Surrogate-model predictions for real and hypothetical materials (not first-principles results):

According to ML-DFT (r2SCAN), ErZn12 on ZnO(000-1) has an interfacial energy σ of -0.24 J m-2. According to ML-DFT (r2SCAN), Gd$_{3}$Si$_{5}$/InAlAs$_{2}$(001) has an interfacial energy σ of -0.04 J m-2. According to ML-DFT (r2SCAN), IrSn$_{2}$/ZnTe(110) has an interfacial energy σ of 0.93 J m-2. At the ML-DFT (r2SCAN) level, Zr$_{2}$Ga/ZnS(001) shows an interfacial energy σ of -0.49 J m-2.